Estimates from a network trained on simulations for possibly hypothetical materials (not first-principles results)

Calculations on P vacancy in Li2Ge3P3 [C2/m] with ML-r2SCAN with HSE06 band edges (remark: further charges may be stable) yield an acceptor ionization energy (0/1−) of 0.6 eV.
With ML-r2SCAN+rVV10 with HSE06 band edges, we obtain for Er-site Sc (Sc(Er)) in CsErCdTe3 [Cmcm] (remark: further charges may be stable; 4f levels left out) an acceptor ionization energy (0/1−) of 2.0 eV.
With ML-r2SCAN with HSE06 band edges, we obtain for P-site N (N(P)) in ordered Cd0.5Zn0.5GeP2 [I-4] (remark: further charges may be stable) an acceptor ionization energy (0/1−) of 1.6 eV.
Calculations on Sc-site Co (Co(Sc)) in Au3ScO6 [P-1] with ML-r2SCAN with HSE06 band edges (remark: further charges may be stable) yield an acceptor ionization energy (0/1−) of 1.5 eV.
With ML-r2SCAN with HSE06 band edges, we obtain for H vacancy in Si2H6Se [P43212] (remark: further charges may be stable) an acceptor ionization energy (0/1−) of 3.4 eV.
With ML-HSE06, we obtain for a missing Al atom (V(Al)) in ordered KGa0.5Al0.5S2 [I-4] (remark: further charges may be stable) an acceptor ionization energy (0/1−) of 1.6 eV.
Calculations on Ga-site Mg (Mg(Ga)) in NaYGaAgSe3O [P21/m] with ML-HSE06 (remark: further charges may be stable) yield an acceptor ionization energy (0/1−) of 0.1 eV.
Calculations on S-site N (N(S)) in Cd3SeS2 [Fdd2] with ML-r2SCAN+rVV10 with HSE06 band edges (remark: further charges may be stable) yield an acceptor ionization energy (0/1−) of 0.5 eV.
With ML-DD-RSH-CAM, we obtain for a H interstitial defect (H(i)) in ordered GeTe0.5Se0.5 [R3m] (remark: further charges may be stable) an acceptor ionization energy (0/1−) of 0.0 eV.
Calculations on Cr on Mg's site in MgZn3Se4 [P-43m] with ML-HSE06 (remark: further charges may be stable) yield an acceptor ionization energy (0/1−) of 2.2 eV.
With ML-HSE06, we obtain for vanadium-site Si (Si(V)) in Sr2V2O7 [C2/m] (remark: further charges may be stable) an acceptor ionization energy (0/1−) of 1.5 eV.
Calculations on Sn-site Mn (Mn(Sn)) in Cu2ZnSnSeS3 [P1] with ML-HSE06 (remark: further charges may be stable) yield an acceptor ionization energy (0/1−) of 0.3 eV.
With ML-HSE06, we obtain for Pd on Te's site in SrLaSbTe [R3m] (remark: further charges may be stable) an acceptor ionization energy (0/1−) of 0.2 eV.
Calculations on a Cu interstitial defect (Cu(i)) in KHF2 [I4/mcm] with ML-HSE06 (remark: further charges may be stable) yield an acceptor ionization energy (0/1−) of 7.8 eV.
With ML-HSE06, we obtain for Ga-site Zn (Zn(Ga)) in InGaAlSb3 [Imm2] (remark: further charges may be stable) an acceptor ionization energy (0/1−) of 0.0 eV.
With ML-HSE06, we obtain for a missing O atom (V(O)) in MgRh2O4 [Fd-3m] (remark: further charges may be stable) an acceptor ionization energy (0/1−) of 2.4 eV.